Surrogate-model predictions

## YNi2(100) (Fd-3m) deposited on NbC(100) (Fm-3m)
ML-predicted r²SCAN+rVV10 results
work of separation: 2.9 J/m²

## Mg2Sn(111) (Fm-3m) deposited on BaCu2Se2(101) (Pnma)
ML-predicted r²SCAN+rVV10 results
work of separation: 0.83 J/m²

## AcOCl(001) (P4/nmm) deposited on SrZrO3(010) (Pnma)
ML-predicted r²SCAN+rVV10 results
work of separation: 0.67 J/m²

## Fm-3m PbS(100) on I-42d MgGeAs2(110)
ML-predicted r²SCAN+rVV10 results
work of separation: 0.66 J/m²

## ZrB12(110) (Fm-3m) deposited on CoSn2(101) (I4/mcm)
ML-predicted r²SCAN+rVV10 results
work of separation: 2.38 J/m²

## LiZn(110) (Fd-3m) deposited on TaC(100) (Fm-3m)
ML-predicted r²SCAN+rVV10 results
work of separation: 1.72 J/m²

## HfZrO4(001) (P-1) [baddeleyite (001)] deposited on Ba2OTe(001) (P4/nmm)
ML-predicted r²SCAN+rVV10 results
work of separation: 0.88 J/m²

## Al4CO4(110) (Cmc21) deposited on Li2ZrF6(10-10) (P-31m)
ML-predicted r²SCAN+rVV10 results
work of separation: 0.99 J/m²

## Cd(0001) on CeO2(110) (fluorite structure)
ML-predicted r²SCAN+rVV10 results
remark: this method failed a lab check: a work of adhesion's change between two substrates
work of separation: 0.91 J/m²

## Fm-3m TaC(100) on Fd-3m SrPd2(100)
ML-predicted r²SCAN+rVV10 results
work of separation: 2 J/m²

## Al(111) (Fm-3m) deposited on TaC(100) (Fm-3m)
ML-predicted r²SCAN+rVV10 results
work of separation: 1.65 J/m²

## HfSi(210) (Pnma) deposited on InPO4(011) (Cmcm)
ML-predicted r²SCAN+rVV10 results
remark: this method failed a lab check: work of separation
work of separation: 1.81 J/m²

## Pm-3m MgAu(100) on Pm-3m TiIr3(100)
ML-predicted r²SCAN+rVV10 results
work of separation: 3.52 J/m²

## MoO2(100) (P42/mnm) deposited on Ir(100) (Fm-3m)
ML-predicted r²SCAN+rVV10 results
work of separation: 2.72 J/m²

## Bi4Se3(0001) (R-3m) deposited on InP(111)B (F-43m)
ML-predicted r²SCAN+rVV10 results
remark: this method failed a lab check: work of separation
work of separation: 0.44 J/m²

## CuPd(110) on top of α-cristobalite-type SiO2(001)
ML-predicted r²SCAN+rVV10 results
remark: this method failed a lab check: a work of adhesion's change between two substrates
work of separation: 1.58 J/m²

## ZrMo2(100) (Fd-3m) deposited on Cu3Au(110) (Pm-3m)
ML-predicted r²SCAN+rVV10 results
work of separation: 3.87 J/m²

## P-3m1 CaMg2N2(0001) on P-3m1 MgO2H2(0001)
ML-predicted r²SCAN+rVV10 results
work of separation: 0.97 J/m²

## Fd-3m HfMo2(110) on Fm-3m Ir2P(110)
ML-predicted r²SCAN+rVV10 results
work of separation: 5.32 J/m²

## LiTl(110) (Pm-3m) deposited on HfZrO4(001) (P21) [ferroelectric hafnia (100)]
ML-predicted r²SCAN+rVV10 results
remark: this method failed a lab check: work of separation
work of separation: 1.04 J/m²

## ZrTe2(0001) (P-3m1) deposited on WSi2(110) (I4/mmm)
ML-predicted r²SCAN+rVV10 results
work of separation: 0.93 J/m²

## Nb2GaC(0001) (P63/mmc) deposited on LaRu2(111) (Fd-3m)
ML-predicted r²SCAN+rVV10 results
work of separation: 3.21 J/m²

## CaMoO4(001) (I41/a) deposited on Li3N(10-10) (P6/mmm)
ML-predicted r²SCAN+rVV10 results
work of separation: 0.79 J/m²

## Ta(110) (Im-3m) deposited on Mg(10-11) (P63/mmc)
ML-predicted r²SCAN+rVV10 results
work of separation: 2.58 J/m²